A fitted model's guesses for real and hypothetical materials (not first-principles results):

trigonal Al4Sn16Rh3Os in No. 156; ML-r2SCAN meta-GGA; bulk resistivity at room temperature: 71 micro-ohm cm
monoclinic ZnPd2CaAs in No. 11; ML-r2SCAN meta-GGA; bulk resistivity at room temperature: 39.9 micro-ohm cm
orthorhombic Co2MgY2 in No. 51; ML-r2SCAN meta-GGA; bulk resistivity at room temperature: 77 micro-ohm cm
rhombohedral Mo2Sn3In2Zr12S28 in No. 166; ML-r2SCAN meta-GGA; bulk resistivity at room temperature: 164 micro-ohm cm
LaTi5N5 in C2/m; ML-r2SCAN meta-GGA; bulk resistivity at room temperature: 57 micro-ohm cm
orthorhombic MgSi in No. 62; ML-PBEsol + spin-orbit coupling; bulk resistivity at room temperature: 27.5 micro-ohm cm
Y3ZrP4 in R-3m; ML-PBEsol + spin-orbit coupling; bulk resistivity at room temperature: 20.2 micro-ohm cm
tetragonal Ir3BaP in No. 107; ML-r2SCAN meta-GGA; bulk resistivity at room temperature: 35.8 micro-ohm cm
MgPtAu4 in Ima2; ML-r2SCAN meta-GGA; bulk resistivity at room temperature: 7.2 micro-ohm cm
rhombohedral Ga4Ir3 in No. 166; ML-r2SCAN meta-GGA; bulk resistivity at room temperature: 20.1 micro-ohm cm
CaMg4Sn5 in P4/mmm; ML-PBEsol + spin-orbit coupling; bulk resistivity at room temperature: 17.0 micro-ohm cm
monoclinic ZnIrY2 in No. 11; ML-r2SCAN meta-GGA; bulk resistivity at room temperature: 47 micro-ohm cm